# Estimates from a network trained on simulations for real and hypothetical materials

YBiTe [No. 129] / ML-r²SCAN / rms Fermi velocity: 12.7 ×10⁵ m/s
Al5P10Pt4Rh5 [No. 216] / ML-r²SCAN / rms Fermi velocity: 3.36 ×10⁵ m/s
Ta3Ti2Sb3Se6S4 [No. 25] / ML-r²SCAN / rms Fermi velocity: 3.64 ×10⁵ m/s
LaPt5Ga2 [Pmmn] / ML-r²SCAN / rms Fermi velocity: 5.20 ×10⁵ m/s
Y2AuGa7 [No. 99] / ML-r²SCAN / rms Fermi velocity: 6.15 ×10⁵ m/s
ScHfIn2 [No. 123] / ML-r²SCAN / rms Fermi velocity: 5.46 ×10⁵ m/s
Au4ZnGa3 [No. 71] / ML-r²SCAN / rms Fermi velocity: 10.5 ×10⁵ m/s
Sr12Cu6Ti [No. 204] / ML-r²SCAN / rms Fermi velocity: 2.17 ×10⁵ m/s